Machine-learning estimates, not calculations

monoclinic hafnium dioxide, defect pair of a Cu dopant on a Hf site and a vacancy on the Hf sublattice
functional: ML-hybrid DFT (HSE06)
pairing energy for Cu_Hf[2−] + V_Hf[4−] ⇌ (Cu_Hf-V_Hf)[6−] (positive means attraction): -0.69 eV

wurtzite aluminium nitride, defect pair of a vacancy on the Al sublattice and a Co interstitial defect
functional: ML-hybrid DFT (HSE06)
pairing energy for neutral pair from neutral constituents (positive means attraction): 6.88 eV

HfZrO4 [Pc], Mg on Hf's site next to Sb on Hf's site, an ordered alloy
functional: ML-estimated hybrid DFT (HSE06)
remark: shallow levels aren't counted
ε(+/−) − E_v: 1.01 eV

4H-carborundum, defect pair of a Be dopant on a Si site and a Sn dopant on a C site
functional: ML-predicted hybrid DFT (HSE06)
pairing energy for p-type limit, E_F = E_v (positive means attraction): 3.54 eV

rhombohedral perovskite lanthanum aluminum oxide, defect pair of a Ba dopant on an Al site and a Si dopant on a La site
functional: estimated hybrid DFT (HSE06)
remark: shallow levels aren't counted
ε(3+/2+) − E_v: 0.17 eV

alpha-Al2O3 [R-3c], Al on O's site next to a vacancy of O
functional: estimated hybrid DFT (HSE06)
pairing energy for Al_O[−] + V_O[−] ⇌ (Al_O-V_O)[2−] (positive means attraction): 1.58 eV

bixbyite yttrium(III) oxide, vacancy-assisted diffusion of substitutional S on O sites, charge state -2
functional: ML-DFT (r2SCAN)
migration barrier: 3.05 eV

monoclinic zirconium oxide [P21/c], defect pair of an In dopant on a Zr site and a Ti dopant on a Zr site
functional: surrogate hybrid DFT (HSE06)
pairing energy for In_Zr[+] + Ti_Zr[0] ⇌ (In_Zr-Ti_Zr)[+] (positive means attraction): 0.29 eV

rutile stannic oxide [P42/mnm], defect pair of a Co interstitial defect and a Cr interstitial defect
functional: ML-estimated hybrid DFT (HSE06)
pairing energy for Co_i[2+] + Cr_i[2+] ⇌ (Co_i-Cr_i)[4+] (positive means attraction): -1.13 eV

β-gallia, interstitial vanadium diffusion, charge state +5
functional: ML-estimated DFT (r2SCAN)
migration barrier: 1.11 eV

diamond-cubic elemental silicon, Cr_i migration, charge state +1
functional: ML-predicted DFT (r2SCAN)
migration barrier: 0.76 eV

bixbyite indium sesquioxide [Ia-3], defect pair of an As dopant on an O site and a Zr dopant on an In site
functional: estimated hybrid DFT (HSE06)
pairing energy for As_O[+] + Zr_In[+] ⇌ (As_O-Zr_In)[2+] (positive means attraction): -0.18 eV

c-boron nitride, defect pair of a vacancy on the B sublattice and a Na interstitial defect
functional: estimated hybrid DFT (HSE06)
pairing energy for V_B[0] + Na_i[+] ⇌ (V_B-Na_i)[+] (positive means attraction): 1.7 eV

hexagonal La2O3 [P-3m1], Sr on La's site next to Zn on La's site
functional: surrogate hybrid DFT (HSE06)
remark: shallow levels aren't counted
ε(−/2−) − E_v: 1.05 eV

zinc-blende SiGe, defect pair of an Al dopant on a Si site and a Lu dopant on a Ge site, modeled as an ordered alloy
functional: ML-hybrid DFT (HSE06)
remark: shallow levels aren't counted
ε(+/0) − E_v: 0.06 eV

argutite (germanium oxide), defect pair of a Ca dopant on a Ge site and a Mg dopant on a Ge site
functional: ML-hybrid DFT (HSE06)
pairing energy for Ca_Ge[+] + Mg_Ge[0] ⇌ (Ca_Ge-Mg_Ge)[+] (positive means attraction): 1.82 eV